hexagonal Sm(0001)/PbFCl-type LaSF(101) interface, lattice match 3
functional: ML-r2SCAN+rVV10
remark: this method failed a lab check
work of interfacial separation: 1.65 J m-2

a-Nb0.67Ti0.33O2.335
functional: ML-r2SCAN+rVV10
remark: a learned potential made the glass
formation energy relative to the pure elements: -2.98 eV per atom

GaPtAl2 (Cmcm)
functional: ML-DFT (r2SCAN)
modulus of rigidity: 51 GPa

HfS2 monolayer/RhTe2
functional: ML-r2SCAN+rVV10 with HSE06 band edges
remark: this method failed a lab check
Φ_Bn: 0.33 eV